These calculated values have been blurred a little, so none is exact.

The approximate HSE06 hybrid DFT data give the energy of the highest saddle point for an impurity jump for migration of the S_N–V_N pair in β-Si₃N₄ (P6₃/m, q = +2) as 4.86 eV.
Estimated metastable (−/2−) CTL below the CBM for the Ge_La–Y_La center in A-La₂O₃ (remark: Ge_La–Y_La(-1) has rearranged away from the named sites; the host may rearrange around Ge_La–Y_La(-1)) (approximate HSE06 hybrid DFT): 0.35 eV.
Approximate HSE06 hybrid DFT puts the migration energy along [0 0 1] for Mg diffusing interstitially in rutile SnO₂ (P4₂/mnm, q = +2) at about 0.4 eV.
Entry for a substitutional In impurity (Al or Ga site) at the AlAs/GaAs(001) interface (at a coverage of 0.78 × 10¹⁴ atoms cm⁻²): approximate r2SCAN meta-GGA interfacial segregation energy relative to bulk GaAs = -0.1 eV.
In the case of the F_O–V_Ge center in α-quartz GeO₂ (P3₁21) (remark: F_O–v_Ge(+1) can rearrange into a lower defect; F_O–v_Ge can rearrange into a lower defect; v_Ge can rearrange into a lower defect), the binding energy E_b (positive means attraction) for F_O (q = +1) + V_Ge (q = 0) -> (F_O-V_Ge) (q = +1) from approximate r2SCAN meta-GGA is about 2.39 eV.
The approximate r2SCAN+rVV10 with HSE06 band edges result for the valence-band edge of SrMg₂Sb₂ above that of As₂Te₃ of trigonal SrMg₂Sb₂(0001) deposited on monoclinic arsenic telluride (001) is about 0.6 eV.
As for Ga for Si in plane 2 (site 1, with 4 Si as neighbours) at a contact of amorphous Ti0.33Si0.67 on Si, sample 2, the electron Schottky barrier shift Δφ_Bn with approximate r2SCAN (VASP, unrelaxed) comes out at about 0.37 eV.
Based on approximate r2SCAN with hybrid band edges, the valence-band edge of InAlAs₂ above that of Ba₀.₉Hf₀.₁O₁.₁ for an a-Ba₀.₉Hf₀.₁O₁.₁/InAlAs₂ gate stack (remark: a learned potential made the glass; this method failed its lab check) is estimated at about 2.0 eV.
System: the B_Si–C_Si center in 4H-SiC (P6₃mc); functional: approximate HSE06 hybrid DFT; binding energy E_b (positive means attraction) for neutral defects: about 0.5 eV.
Note on the CuW–a-SiO₂ interface (remark: a learned potential made the glass): work per unit area to separate the interface without relaxation with approximate r2SCAN meta-GGA is about 0.99 J/m2.
For F on O's site next to interstitial H in alpha-quartz GeO2 (P3121), the binding energy E_b (positive means attraction) for F_O (q = +1) + Hᵢ (q = +1) -> (F_O-Hᵢ) (q = +2) expected from approximate HSE06 hybrid DFT is about -0.62 eV.
As for the Hf_Si–Zr_Si center in alpha-quartz SiO₂ (P3₂21), the binding energy E_b (positive means attraction) for neutral defects with approximate HSE06 hybrid DFT comes out at about -0.46 eV.
The approximate HSE06 hybrid DFT prediction for the metastable acceptor ionization energy (0/−) of the Sn_Ga–V_Ga center in InGaZnO₄ (P2/m, chemically ordered alloy) is about 0.9 eV.
For the Mg_Hf–Hᵢ center in HfZrO₄ (Pc, chemically ordered alloy) (remark: the host may rearrange around Mg_Hf–H_i(+2); a lower state of Mg_Hf–H_i(+2) may be missing; the host may rearrange around Mg_Hf–H_i(+1)), the (2+/+) CTL above the VBM at the approximate HSE06 hybrid DFT level of theory is about 0.3 eV.
[approximate HSE06+SOC] The conduction-band edge of GaAs above that of In₀.₂₅Al₀.₇₅As₀.₆₂₅P₀.₃₇₅ for the junction between In₀.₂₅Al₀.₇₅As₀.₆₂₅P₀.₃₇₅ and gallium arsenide, (001) orientation, at the in-plane lattice constant of GaAs is -0.2 eV.
The approximate r2SCAN meta-GGA data give the work per unit area to separate the interface without relaxation for the crystalline IrRh–a-ZrO₂ interface, with 4.5 O/nm² at the interface (remark: a learned potential made the glass) as about 1.8 J/m2.
With the approximate HSE06 (Ansatz, on a learned potential's structure, mesh ang: 11.9) functional, the grain boundary segregation energy per defect for a Σ13(134) Rh grain boundary with S at interstitial site 3 works out to -2.7 eV.
